Machine-learning estimates, not calculations

| Compound | Functional | Work of separation [J/m²] |
|---|---|---|
| cubic PtAl(110) grown on tetragonal TiAl$_3$(001) | estimated r2SCAN+rVV10 | 3.58 |